Machine-learning estimates, not calculations

When a nearest-neighbor pair of a Li_i interstitial and an O_N substitution in h-BN [P63/mmc] is calculated with ML-predicted HSE06 (remark: shallow levels aren't counted), the transition level below conduction band (+1/0) is 2.39 eV. We ran ML-HSE06 on the S_O-F_i pair in α-quartz SiO2 [P3221] (remark: shallow levels aren't counted) and found that its transition level below conduction band (+1/0) is 4.98 eV. When Sr on Zr's site next to a vacancy of Zr in monoclinic ZrO2 is calculated with ML-HSE06 (remark: shallow levels aren't counted), the CBM-referenced depth of ε(-4/-6) is 2.42 eV. We ran ML-estimated HSE06 on a nearest-neighbor pair of nitrogen substituting for oxygen and manganese replacing a gallium atom in β-Ga2O3 (remark: shallow levels aren't counted) and found that its +5/+3 thermodynamic level below the CBM is 3.63 eV.